Formula; Symmetry; System; Method; Migration energy barrier [eV]
Li2(TeO3)Br2; Pccn; Li diffusing interstitially, ion charge: 2, path: the easiest; ML-r2SCAN+rVV10 on a learned potential's paths; 0.3
TlCaO2Cl; P21/m; vacancy-mediated Ca self-diffusion, ion charge: 2, path: the easiest; ML-r2SCAN on a learned potential's paths; 1.3
SrPbO3; Pm-3m; Sr diffusing interstitially, ion charge: 2, path: the easiest; ML-r2SCAN on a learned potential's paths; 0.7
Sr2HfO4; Pbam; vacancy-mediated Sr self-diffusion, ion charge: 2, path: the easiest; ML-r2SCAN on a learned potential's paths; 0.7
Y7Co3B11Rh7; P42/mmc; B migration by the interstitial mechanism, path: the easiest; ML-r2SCAN on a learned potential's paths; 1.3
MnSe; Pnma; vacancy-mediated Se self-diffusion, ion charge: -2, path: the easiest; ML-r2SCAN+rVV10 on a learned potential's paths; 1.0
GdOs4Sb12; Im-3; Gd migration by the vacancy mechanism, path: the easiest; ML-r2SCAN on a learned potential's paths; 3.3
NaAlTe2; P4cc; Al migration by the vacancy mechanism, charge: 1, path: the easiest; ML-r2SCAN+rVV10 on a learned potential's paths; 0.7